{"compound": "Hf3AlP(001) [Cmcm] on AlN(10-10) [P63mc]", "method": "ML-r²SCAN+rVV10", "remark": "this method failed a lab check", "work of separation [J/m²]": 2.42}
{"compound": "Fm-3m Rb2PtCl6(110) on Fd-3m Si(100)", "method": "ML-r²SCAN+rVV10", "remark": "this method failed a lab check", "work of separation [J/m²]": 0.94}
{"compound": "R3m MoS2(0001) on P63/mmc Ru(0001), fit 2", "method": "ML-r²SCAN+rVV10", "remark": "this method failed a lab check", "work of separation [J/m²]": 1.67}
{"compound": "Im-3m K(110) on Fd-3m Bi2Sn2O7(110)", "method": "ML-r²SCAN+rVV10", "remark": "this method failed a lab check", "work of separation [J/m²]": 1.18}